Estimated by a model fitted to DFT

At the ML-estimated r²SCAN+rVV10 level, face-centered cubic Ag(111)/hexagonal Co(10-10) shows a work of interfacial separation of 2.74 J m-2.
According to ML-estimated r²SCAN+rVV10, Al-terminated AlB2(0001) with a La(001) overlayer (remark: this method has passed no lab check, and failed one on pairs that react) has a work of separation (WoS) of 2.07 J m-2.